Estimates for ideal, clean interfaces

Compound & Method & Remark & Work of separation [J/m2] \\
\hline
P4/mmm PdHg(111) on I4/mmm TaNi2(001) & estimated r²SCAN+rVV10 & - & 3.52 \\
film of rubidium sulfide (110) [Fm-3m] on zinc hexafluorostannate (01-12) [R-3] & estimated r²SCAN+rVV10 & - & 0.65 \\
film of Ta2Se(001) [P4/nmm] on Cu2HgSiSe4(110) [Pmn21] & estimated r²SCAN+rVV10 & this method failed a lab check: work of separation & 0.35 \\
film of Pt2Si3(10-10) [P63/mmc] on yttrium disilicide (001) [I41/amd] & estimated r²SCAN+rVV10 & - & 2.09 \\
film of LiGa(110) [Fd-3m] on cesium lead bromide (100) [Pm-3m] & estimated r²SCAN+rVV10 & this method failed a lab check: work of separation & 0.78 \\
film of Cr3C(001) [Pnma] on rubidium tetrafluoroaluminate (100) [P4/mbm] & estimated r²SCAN+rVV10 & this method failed a lab check: work of separation & 1.07 \\
C2/m Ni3Sn4(100) on P6/mmm BaAg5(11-21) & estimated r²SCAN+rVV10 & - & 1.97 \\
film of diplatinum silicide (100) [I4/mmm] on niobium(110) [Im-3m] & estimated r²SCAN+rVV10 & - & 4.16 \\
film of yttrium disilicide (103) [I41/amd] on lutetium tantalate (010) [P2/c] & estimated r²SCAN+rVV10 & this method failed a lab check: work of separation & 0.59 \\
film of Pt2Ge(10-10) [P-62m] on ruthenium(0001) [P63/mmc] & estimated r²SCAN+rVV10 & - & 3.85 \\
Si-terminated pentamolybdenum trisilicide (110) (W5Si3 type) covered by calcium(001) & estimated r²SCAN+rVV10 & this method has passed no lab check, and failed one on pairs that react & 2.18 \\
film of potassium magnesium fluoride (110) [Pm-3m] on NdRhO3(100) [Pnma] & estimated r²SCAN+rVV10 & - & 1.89 \\
R-3m NaYS2(10-14) on F-43m GaP(100) & estimated r²SCAN+rVV10 & - & 0.9 \\
I4/mcm Hf2Si(211) on Im-3m Mo(110) & estimated r²SCAN+rVV10 & - & 4.9 \\
film of TbZn(111) [Pm-3m] on protactinium nitride (100) [Fm-3m] & estimated r²SCAN+rVV10 & - & 2.31 \\
film of Cr3C(010) [Pnma] on Ag3Sn(100) [Pmmn] & estimated r²SCAN+rVV10 & - & 3.38 \\
film of Nb2Se(100) [C2/m] on zirconium triselenide (001) [P21/m] & estimated r²SCAN+rVV10 & this method failed a lab check: work of separation & 1.28 \\
film of scandium digermanide (010) [Cmcm] on cobalt distannide (100) [I4/mcm] & estimated r²SCAN+rVV10 & - & 1.7 \\
Pm-3m PrHg(111) on Fd-3m NdMg2(111) & estimated r²SCAN+rVV10 & - & 2.02 \\
film of zirconia(111) [Fm-3m] on RbErO2(0001) [R-3m] & estimated r²SCAN+rVV10 & - & 0.29 \\
Fd-3m MgCu2(110) on P3121 GaPO4(10-12) & estimated r²SCAN+rVV10 & this method failed a lab check: work of separation & 1.99 \\
film of titanium monosilicide (001) [Pnma] on mercuric iodide (001) [P42/nmc] & estimated r²SCAN+rVV10 & this method failed a lab check: work of separation & 0.78 \\
Pm-3m KMgH3(100) on Fm-3m CaF2(110) & estimated r²SCAN+rVV10 & - & 0.56 \\
film of discandium carbide (0001) [P-3m1] on calcium zirconate (010) [Pnma] & estimated r²SCAN+rVV10 & this method failed a lab check: work of separation & 1.75 \\